ML estimates for real and hypothetical materials (not calculations):

According to ML-r2SCAN+rVV10, Mn$_3$As$_2$Se$_6$ (2L) (remark: this method failed a lab check) has a work of separation W$_{sep}$ of 0.362 J/m2.